ML estimates for materials that may not exist (not simulated directly).

Sc4Al4Cd2Bi2O15 [P-1] by ML-DD-RSH-CAM with spin-orbit coupling → predicted band gap 1.63 eV
TiNb9CrN8 [P6_3/mmc] by ML-HSE06 hybrid DFT → predicted band gap 0.00 eV
Na2(BH4)Br [P21/c] by ML-HSE06 hybrid DFT → predicted band gap 6.70 eV
Er2OSe2 [P4/nmm] by ML-HSE06 hybrid DFT (remark: 4f levels left out) → predicted band gap 1.46 eV
CrNb2Te6 [C2/m] by ML-HSE06 hybrid DFT → predicted band gap 0.00 eV
NbVO2(OH)2 [C2/c] by ML-HSE06 hybrid DFT → predicted band gap 2.12 eV
Gd(OH)2Br [P2_1/m] by ML-HSE06 hybrid DFT → predicted band gap 5.26 eV
Ag6Re2O8TeSe [P2_1] by ML-HSE06 hybrid DFT → predicted band gap 2.02 eV
Rb2PdF6 [P-3m1] by ML-HSE06 hybrid DFT → predicted band gap 4.54 eV
RhSi12Ge2AsO32 [Fmmm] by ML-HSE06 hybrid DFT → predicted band gap 3.33 eV
Rb2In7Bi [P4mm] by ML-HSE06 with spin-orbit coupling → predicted band gap 0.00 eV
Sn7H17Cl3NOTa [P-1] by ML-HSE06 hybrid DFT → predicted band gap 2.08 eV